ML-HSE predicts that the TaInZn<sub>2</sub>N<sub>4</sub> (120) surface in Pmn2<sub>1</sub> (from the bulk band edges) has an IP of 6.02 eV. ML-r²SCAN predicts that the (111) surface of LiAcMgN2 in P-1 (from the bulk band edges) has an IP of 2.62 eV. ML-r²SCAN gives the KLaBaC<sub>6</sub>N<sub>6</sub> (10-12) surface in P-31c (from the bulk band edges) an IP of 6.62 eV. ML-r2SCAN+rVV10 predicts that the C<sub>18</sub>H<sub>22</sub>CoN<sub>4</sub>O<sub>16</sub> (001) surface in P-1 (from the bulk band edges) has an IP of 5.35 eV. ML-HSE gives the C<sub>11</sub>H<sub>16</sub>N<sub>2</sub>O<sub>6</sub>Zn (2-21) surface in P1 (from the bulk band edges) an IP of 7.05 eV. ML-r2SCAN+U gives the NiCaO<sub>3</sub> (0001) surface in P6<sub>3</sub>/mmc (from the bulk band edges) an IP of 6.41 eV. ML-HSE predicts that the WBa<sub>2</sub>O<sub>5</sub> (001) surface in C2 (from the bulk band edges) has an IP of 4.77 eV. ML-r²SCAN gives the V<sub>2</sub>SbAsO<sub>10</sub> (100) surface in C2/c (from the bulk band edges) an IP of 8.74 eV. ML-HSE gives the Sn<sub>2</sub>Ca<sub>5</sub>N<sub>6</sub> (11-1) surface in C2/m (from the bulk band edges) an IP of 3.69 eV. ML-HSE gives the LaFeAg<sub>2</sub>Se<sub>4</sub> (110) surface in Pmn2<sub>1</sub> (from the bulk band edges) an IP of 5.93 eV. ML-HSE predicts that the SrSeO<sub>4</sub>·H<sub>2</sub>O (011) surface in C2/c (from the bulk band edges) has an IP of 8.65 eV. ML-HSE predicts that the Mg<sub>2</sub>SiBi<sub>2</sub>O<sub>7</sub> (201) surface in P-42<sub>1</sub>m (from the bulk band edges) has an IP of 6.74 eV. ML-r2SCAN+U gives the (100) surface of ZnNiMo2O8 in C2/m (from the bulk band edges) an IP of 8.85 eV. ML-HSE predicts that the PtNa<sub>2</sub>O<sub>3</sub> (21-2) surface in P-1 (from the bulk band edges) has an IP of 5.08 eV. ML-r²SCAN predicts that the NiTi<sub>2</sub>O<sub>10</sub>P<sub>2</sub> (010) surface in P-1 (from the bulk band edges) has an IP of 7.81 eV. ML-r²SCAN predicts that the Tl<sub>4</sub>GeSe<sub>4</sub> (110) surface in Pa-3 (from the bulk band edges) has an IP of 4.83 eV. ML-HSE predicts that the CuGa<sub>2</sub>O<sub>4</sub> (311) surface in Cmce (from the bulk band edges) has an IP of 7.83 eV. ML-r2SCAN+rVV10 predicts that the Al<sub>2</sub>Sr<sub>3</sub>As<sub>4</sub> (101) surface in Pnma (from the bulk band edges) has an IP of 3.37 eV. ML-HSE gives the Be<sub>2</sub>EuK<sub>2</sub>F<sub>8</sub> (10-11) surface in R-3m (from the bulk band edges) an IP of 4.24 eV. ML-HSE predicts that the Au<sub>2</sub>BaSiTe<sub>4</sub> (010) surface in I222 (from the bulk band edges) has an IP of 4.96 eV. ML-r²SCAN gives the (101) surface of Zr(SeO3)Cl in Pnma (from the bulk band edges) an IP of 7.63 eV. ML-HSE predicts that the HgAl<sub>9</sub>TiO<sub>18</sub>B (10-10) surface in P6<sub>3</sub>/m (from the bulk band edges) has an IP of 8.54 eV. ML-r²SCAN gives the YBa<sub>2</sub>O<sub>3</sub>F (001) surface in I4mm (from the bulk band edges) an IP of 3.77 eV. ML-r2SCAN+rVV10 gives the (10-12) surface of Ca(SH)2 in P-3m1 (from the bulk band edges) an IP of 5.79 eV.